Pd (Fm-3m), dilute Ag solute by ML-r2SCAN → dissolution energy from the elemental solute -0.01 eV